Machine-learning estimates, not calculations

Task: estimate the estimated r²SCAN+rVV10 result for Cr$_{2}$AlC(10$\bar{1}$0) [P6$_{3}$/mmc] on Cu(110) [Fm$\bar{3}$m].
Answer: ideal work of separation (W$_{sep}$) 2.26 J m-2

Q: What does estimated r²SCAN+rVV10 give for Rb$_{2}$Se(111) [Fm$\bar{3}$m] on ZnO(0001)A [P6$_{3}$mc]?
A: The ideal work of separation (W$_{sep}$) is 0.66 J m-2.

Q: What does estimated r²SCAN+rVV10 give for TaTe$_{2}$(20$\bar{1}$) [C2/m] on Fe$_{4}$N(111) [Pm$\bar{3}$m]?
A: The ideal work of separation (W$_{sep}$) is 1.69 J m-2.

Q: What does estimated r²SCAN+rVV10 give for Sr(001) on an YF$_{3}$(111) (β-YF3 type) substrate (remark: this method failed a lab check: a work of adhesion's change between two substrates)?
A: The separation work is 0.76 J m-2.

Q: What does estimated r²SCAN+rVV10 give for Zr$_{5}$Si$_{3}$(0001) [P6$_{3}$/mcm] on HfB$_{2}$(0001) [P6/mmm]?
A: The ideal work of separation (W$_{sep}$) is 4.74 J m-2.

Q: What does estimated r²SCAN+rVV10 give for Fd-3m LaRu2(111) on I4/mcm Mo5Si3(110)?
A: The ideal work of separation (W$_{sep}$) is 3.46 J m-2.

Task: estimate the estimated r²SCAN+rVV10 result for P63mc Ru7B3(0001) on P-6m2 LiPd(0001).
Answer: ideal work of separation (W$_{sep}$) 3.33 J m-2

Q: What does estimated r²SCAN+rVV10 give for Cd(10$\bar{1}$0) [P6$_{3}$/mmc] on ScS(100) [Fm$\bar{3}$m]?
A: The ideal work of separation (W$_{sep}$) is 0.81 J m-2.

Task: estimate the estimated r²SCAN+rVV10 result for P4/mmm TiAlN2(001) [rock salt (100)] on Im-3m Ta(100).
Answer: ideal work of separation (W$_{sep}$) 3.25 J m-2

Q: What does estimated r²SCAN+rVV10 give for KH(100) [Fm$\bar{3}$m] on SrO(100) [Fm$\bar{3}$m]?
A: The ideal work of separation (W$_{sep}$) is 0.28 J m-2.

Task: estimate the estimated r²SCAN+rVV10 result for La(001) on a Ti$_{2}$N(110) (anti-rutile type) substrate (remark: this method has passed no lab check, and failed one on pairs that react).
Answer: separation work 2.47 J m-2

Task: estimate the estimated r²SCAN+rVV10 result for P63/mmc BaNiO3(10-10) on Pnna BiTaO4(010).
Answer: ideal work of separation (W$_{sep}$) 1.27 J m-2

Task: estimate the estimated r²SCAN+rVV10 result for W(110) [Im$\bar{3}$m] on Sr$_{3}$BiN(110) [Pm$\bar{3}$m] (remark: this method failed a lab check: work of separation).
Answer: ideal work of separation (W$_{sep}$) 1.05 J m-2

Task: estimate the estimated r²SCAN+rVV10 result for Pm-3m TiRu(110) on Pm-3n Mo3Si(110).
Answer: ideal work of separation (W$_{sep}$) 4.56 J m-2

Task: estimate the estimated r²SCAN+rVV10 result for I-4 BPO4(100) on F-43m InSb(100).
Answer: ideal work of separation (W$_{sep}$) 0.25 J m-2

Q: What does estimated r²SCAN+rVV10 give for Ir$_{2}$Si(001) [Pnma] on Co$_{2}$AlSi$_{2}$(0001) [P$\bar{3}$m1]?
A: The ideal work of separation (W$_{sep}$) is 3.58 J m-2.

Task: estimate the estimated r²SCAN+rVV10 result for SrIn$_{2}$P$_{2}$(0001) [P6$_{3}$/mmc] on Sc$_{2}$O$_{2}$S(0001) [P6$_{3}$/mmc].
Answer: ideal work of separation (W$_{sep}$) 0.57 J m-2

Task: estimate the estimated r²SCAN+rVV10 result for Y(0001) on a NaTaO$_{3}$(120) (orthorhombic perovskite type) substrate (remark: this method failed a lab check: a work of adhesion's change between two substrates).
Answer: separation work 2.02 J m-2

Task: estimate the estimated r²SCAN+rVV10 result for Pm-3m NbRh3(100) on R-3m B6O(0001) (remark: this method failed a lab check: work of separation).
Answer: ideal work of separation (W$_{sep}$) 4.12 J m-2

Q: What does estimated r²SCAN+rVV10 give for ZrS$_{2}$(0001) [P$\bar{3}$m1] on BaS(100) [Fm$\bar{3}$m]?
A: The ideal work of separation (W$_{sep}$) is 0.38 J m-2.

Task: estimate the estimated r²SCAN+rVV10 result for Im-3m Li(111) on P21/c MoO2(10-1).
Answer: ideal work of separation (W$_{sep}$) 2.66 J m-2

Task: estimate the estimated r²SCAN+rVV10 result for Co(0001) on a W-terminated W$_{2}$B(001) (CuAl2 type) substrate (remark: this method has passed no lab check, and failed one on pairs that react).
Answer: separation work 5.61 J m-2

Q: What does estimated r²SCAN+rVV10 give for CuPd(110) on a Ni$_{2}$Si(210) (Co2Si type) substrate (remark: this method has passed no lab check, and failed one on pairs that react)?
A: The separation work is 3.8 J m-2.

Q: What does estimated r²SCAN+rVV10 give for Ru$_{7}$B$_{3}$(0001) [P6$_{3}$mc] on SbI$_{3}$(0001) [R$\bar{3}$] (remark: this method failed a lab check: work of separation)?
A: The ideal work of separation (W$_{sep}$) is 1.49 J m-2.